Surrogate-model predictions

According to ML-estimated r2SCAN+rVV10, the interface between Mo(110) and Ta-terminated Ta₂N(101̄1) (remark: this method has passed no lab check, and failed one on pairs that react) has an ideal work of separation (W_sep) of 4.8 J/m2.
At the ML-estimated r2SCAN+rVV10 level, the interface between Sr(111) and PtSi(111) (remark: this method has passed no lab check, and failed one on pairs that react) shows an ideal work of separation (W_sep) of 2.3 J/m2.
At the ML-estimated r2SCAN+rVV10 level, ZrTe(112̄0) on top of V₃Si(111) shows a separation work of 2.8 J/m2.
At the ML-estimated r2SCAN+rVV10 level, the interface between CuAu(101) and TiO2-terminated BaTiO₃(001) (remark: this method failed a lab check: a work of adhesion's change between two substrates) shows an ideal work of separation (W_sep) of 1.2 J/m2.
According to ML-estimated r2SCAN+rVV10, NbTe₄(100) on top of AgScSe₂(101̄0) (remark: this method failed a lab check: work of separation) has a separation work of 0.3 J/m2.
At the ML-estimated r2SCAN+rVV10 level, Nb₃B₂(100) on top of Pb(100) shows a separation work of 2.1 J/m2.
At the ML-estimated r2SCAN+rVV10 level, cubic HfO₂(111) on top of InN(0001)A shows a separation work of 1.7 J/m2.
According to ML-estimated r2SCAN+rVV10, F-43m GaAs(111)A on Fm-3m Na2Se(111) has a separation work of 0.5 J/m2.
According to ML-estimated r2SCAN+rVV10, Cmce CoGe2(110) on F-43m InP(110) (remark: this method failed a lab check: work of separation) has a separation work of 1.7 J/m2.
At the ML-estimated r2SCAN+rVV10 level, RhTe(101̄1) on top of Ag₃Sn(100) shows a separation work of 1.7 J/m2.
At the ML-estimated r2SCAN+rVV10 level, Ta₂Ni(110) on top of CaAgAs(101̄0) (remark: this method failed a lab check: work of separation) shows a separation work of 3.1 J/m2.
At the ML-estimated r2SCAN+rVV10 level, PtGe₂(110) on top of Ba₃TiS₅(001) (remark: this method failed a lab check: work of separation) shows a separation work of 1 J/m2.